Properties predicted by machine learning for real and hypothetical materials (not first-principles results):

ML-HSE gives the lithium ruthenium oxide Li3RuO6 (R-3) an estimated band gap of 0.86 eV.
ML-HSE predicts that Cs3Te2SeCl18 (R-3m) has an estimated band gap of 0.25 eV.
ML-HSE gives the sodium lanthanum gallium telluride NaLaGa4Te8 (Pmn21) an estimated band gap of 1.29 eV.
ML-DD-r²SCANH with spin-orbit coupling gives the barium copper oxide Ba3Cu2O5 (Cm) an estimated band gap of 2.49 eV.
ML-HSE predicts that the strontium niobium oxide SrNb2O6 (C2/m) has an estimated band gap of 5.30 eV.
ML-HSE predicts that the cesium titanium zirconium sulfide Cs3Ti2ZrS6 (C2/m) has an estimated band gap of 0.41 eV.
ML-HSE gives Sr10Fe2Bi15Sb20Os3 (P-4m2) an estimated band gap of 0.00 eV.
ML-HSE gives CsNa4Sc3CrS9 (P-1) an estimated band gap of 1.14 eV.
ML-HSE predicts that SrIn2 intermetallic (P63mc) has an estimated band gap of 0.00 eV.
ML-HSE gives LiMnPO4 (Pnma) an estimated band gap of 5.35 eV.
ML-HSE gives Sr2P2SnO9 (P-1) an estimated band gap of 5.74 eV.
ML-DD-r²SCANH with spin-orbit coupling predicts that B2OS2 (P-3m1) has an estimated band gap of 5.14 eV.
ML-HSE predicts that LaMnCoSiGe (F-43m) has an estimated band gap of 0.00 eV.
ML-HSE predicts that the indium tantalum fluoride In2TaF8 (C2/m) has an estimated band gap of 0.27 eV.
ML-HSE predicts that Rh4Mg2BiGe (P4/mmm) has an estimated band gap of 0.00 eV.
ML-HSE gives the chromium thallium manganese oxide Cr2Tl2MnO6 (C2/m) an estimated band gap of 1.68 eV.
ML-HSE predicts that Bi2NiS5 (P21) has an estimated band gap of 1.04 eV.
ML-HSE predicts that the thallium copper strontium fluoride Tl3Cu2SrF9 (P4/mmm) has an estimated band gap of 3.00 eV.
ML-HSE predicts that the cerium zirconium oxide Ce3ZrO8 (R-3m) has an estimated band gap of 3.40 eV.
ML-HSE gives AgTl(HF2)2 (I422) an estimated band gap of 4.69 eV.
ML-HSE gives ZnSi2B2 (Pnma) an estimated band gap of 0.12 eV.
ML-HSE gives BiCd2AsO6 (R3) an estimated band gap of 3.09 eV.
ML-HSE predicts that IrAu2Cu intermetallic (Cmmm) has an estimated band gap of 0.00 eV.
ML-HSE predicts that the silver tantalum oxide AgTa2O6 (Pbcn) has an estimated band gap of 2.11 eV.